Estimated by a model fitted to DFT

Compound & Theory & Remark & Ideal work of separation [J/m2] \\
\hline
Ir4Si5(10-1)/NbGa3(101) interface & ML-estimated r2SCAN+rVV10 & - & 3.08 \\
I41/amd YSi2(001) on Fm-3m TbTe(100) & ML-estimated r2SCAN+rVV10 & - & 1.03 \\
SnO2(100)/Li2S(110) interface & ML-estimated r2SCAN+rVV10 & - & 0.97 \\
Lu(10-11)/Sc3InN(110) interface & ML-estimated r2SCAN+rVV10 & - & 2.26 \\
Pm-3m NdCd(100) on Pnma CaH2(011) & ML-estimated r2SCAN+rVV10 & this method failed a lab check: work of separation & 1.27 \\
P63/mcm Ti5Si3(0001) on R-3m CaUO4(01-12) & ML-estimated r2SCAN+rVV10 & this method failed a lab check: work of separation & 2.65 \\
Sr(10-10)/Bi2O2Te(112) interface & ML-estimated r2SCAN+rVV10 & this method failed a lab check: work of separation & 2.04 \\
Rh(100)/TaN(10-11) (P-6m2) interface & ML-estimated r2SCAN+rVV10 & - & 5.29 \\
RuB2(100)/ZnSe(111)A interface & ML-estimated r2SCAN+rVV10 & this method failed a lab check: work of separation & 1.18 \\
Sr(0001)/PtGe(011) interface & ML-estimated r2SCAN+rVV10 & - & 2.21 \\
V2C(110)/ZrC(100) interface & ML-estimated r2SCAN+rVV10 & - & 3.38 \\
V(110) on HfSiO4(101) & ML-estimated r2SCAN+rVV10 & this method failed a lab check: a work of adhesion's change between two substrates & 2.03 \\
Ir(111)/TiO(001) interface & ML-estimated r2SCAN+rVV10 & - & 3.99 \\
TaO2(100)/ZnP2(001) interface & ML-estimated r2SCAN+rVV10 & this method failed a lab check: work of separation & 0.84 \\
Cr(110) on GaPO4(01−12) & ML-estimated r2SCAN+rVV10 & this method failed a lab check: a work of adhesion's change between two substrates & 1.8 \\
Ca(100)/hexagonal La(0001) interface & ML-estimated r2SCAN+rVV10 & - & 1.25 \\
bcc W(100)/TaRu(101) interface & ML-estimated r2SCAN+rVV10 & - & 5.3 \\
AcH2(110)/Zr5Te6(11-20) interface & ML-estimated r2SCAN+rVV10 & - & 1.26 \\
PdAs2(110)/rhombohedral CuAlO2(01-12) interface & ML-estimated r2SCAN+rVV10 & this method failed a lab check: work of separation & 0.79 \\
Ir(111) on Sc2Si2O7(110) & ML-estimated r2SCAN+rVV10 & this method failed a lab check: a work of adhesion's change between two substrates & 0.96 \\
P-3m1 Ni2In3(10-10) on Pnma GeSe(100) & ML-estimated r2SCAN+rVV10 & this method failed a lab check: work of separation & 1.03 \\
HfTe2(0001)/PtGe2(110) interface & ML-estimated r2SCAN+rVV10 & - & 0.37 \\
P42/mmc PtS(100) on P-6m2 InSe(0001) & ML-estimated r2SCAN+rVV10 & - & 0.67 \\
P63/mmc Er(0001) on P-3m1 Hf2N2S(0001) & ML-estimated r2SCAN+rVV10 & this method failed a lab check: work of separation & 3.4 \\
I4/m Nb5Te4(100) on P63/mmc Cr2AlC(0001) & ML-estimated r2SCAN+rVV10 & - & 1.56 \\
ScNi2(110)/LaCd(111) interface & ML-estimated r2SCAN+rVV10 & - & 2.83 \\
Al(001) on Ca-terminated CaSnO3(010) & ML-estimated r2SCAN+rVV10 & this method failed a lab check: a work of adhesion's change between two substrates & 1.4 \\
Rh(111) on rock salt-type TaN(110) & ML-estimated r2SCAN+rVV10 & this method has passed no lab check, and failed one on pairs that react & 4.53 \\
Ru(0001)/TaP(001) interface & ML-estimated r2SCAN+rVV10 & - & 5.69 \\
MgB2(10-11)/Dy(0001) interface & ML-estimated r2SCAN+rVV10 & - & 2.82 \\
NbO(100)/ZrRh3(100) interface & ML-estimated r2SCAN+rVV10 & - & 4.94 \\
P212121 ZnO2H2(001) on P3221 SiO2(10-11) & ML-estimated r2SCAN+rVV10 & - & 1.96 \\